Predictions of a model fitted to DFT for possibly hypothetical materials:

| compound | space group | system | functional | remark | result |
|---|---|---|---|---|---|
| HfVAl6 | P4/mmm, No. 123 | - | ML-r2SCAN | - | shear modulus 103 GPa |
| Cd2SnSiP4 | I-4, No. 82 | Sb incorporated on the Sn sublattice | ML-HSE06 | further charges may be stable | transition level above valence band (+1/0) 1.51 eV |
| Ni(111) on Nb2O5(100) (B-type pentoxide structure) | - | - | ML-r2SCAN+rVV10 | this method failed a lab check | work of separation 1.28 J/m² |
| V10P7 | C2/m, No. 12 | - | ML-r2SCAN, quasi-harmonic to first order | - | mean linear thermal expansion at 300 K by r2SCAN 8.7 10⁻⁶/K |